Learned estimates of DFT results for known or invented materials:

We ran ML-r2SCAN on Lu12Ga5Al (Immm) and found that its plasma frequency is 1.54 eV.

When SmRhAg (P-62m) is calculated with ML-r2SCAN, the plasma frequency is 3.27 eV.

When hexagonal EuCdNiSnBi<sub>2</sub> (P6/mmm) is calculated with ML-r2SCAN, the plasma frequency is 3.14 eV.

We ran ML-r2SCAN on orthorhombic SrNiSn<sub>2</sub> (Cmcm) and found that its plasma frequency is 4.32 eV.

When monoclinic Cu<sub>2</sub>RhSe<sub>4</sub> (Cm) is calculated with ML-r2SCAN, the plasma frequency is 2.64 eV.

We ran ML-r2SCAN on Ba2Zn3Si (Cm) and found that its plasma frequency is 2.50 eV.

When hexagonal HfMgGe (P-62m) is calculated with ML-r2SCAN, the plasma frequency is 1.84 eV.

We ran ML-r2SCAN on orthorhombic Ba<sub>2</sub>AgAu<sub>3</sub> (Fmmm) and found that its plasma frequency is 3.94 eV.

When ZrMo2Ca9 (R-3m) is calculated with ML-r2SCAN, the plasma frequency is 1.95 eV.

We ran ML-r2SCAN on orthorhombic AgRuPtGa (Pmmm) and found that its plasma frequency is 5.02 eV.

When triclinic In<sub>2</sub>MoO<sub>3</sub> (P1) is calculated with ML-r2SCAN, the plasma frequency is 2.61 eV.

We ran ML-r2SCAN on Pr4Co3Si12Ni (Cmcm) and found that its plasma frequency is 2.85 eV.

We ran ML-r2SCAN on orthorhombic HfTa<sub>2</sub>C<sub>3</sub> (Cmcm) and found that its plasma frequency is 5.50 eV.

We ran ML-r2SCAN on triclinic CdPd<sub>14</sub>Bi (P-1) and found that its plasma frequency is 3.37 eV.

We ran ML-r2SCAN on YSc5Ga3 (P63/mcm) and found that its plasma frequency is 2.19 eV.

We ran ML-r2SCAN on monoclinic BaMnSi<sub>2</sub> (P2<sub>1</sub>/m) and found that its plasma frequency is 2.08 eV.

When trigonal Mg<sub>2</sub>V<sub>2</sub>Ge (P3<sub>1</sub>12) is calculated with ML-r2SCAN, the plasma frequency is 2.01 eV.

When monoclinic ZrRh<sub>5</sub>Sr<sub>2</sub> (C2) is calculated with ML-r2SCAN, the plasma frequency is 2.93 eV.

We ran ML-r2SCAN on orthorhombic SrLa<sub>8</sub>Mg<sub>8</sub>GaNi<sub>5</sub> (F222) and found that its plasma frequency is 2.03 eV.

We ran ML-r2SCAN on tetragonal Mg<sub>3</sub>MnCu<sub>4</sub> (P4/mmm) and found that its plasma frequency is 6.46 eV.

We ran ML-r2SCAN on trigonal ZrTi<sub>3</sub>Mn<sub>8</sub>C<sub>8</sub> (P-3m1) and found that its plasma energy in r2SCAN is 2.20 eV.

We ran ML-r2SCAN on tetragonal Mo<sub>3</sub>ReC<sub>4</sub> (I4/m) and found that its plasma frequency is 4.51 eV.

We ran ML-r2SCAN on Y2Fe3Al (P63/mmc) and found that its plasma frequency is 1.88 eV.

We ran ML-r2SCAN on orthorhombic AgCaPtAl<sub>2</sub> (Imm2) and found that its plasma frequency is 5.59 eV.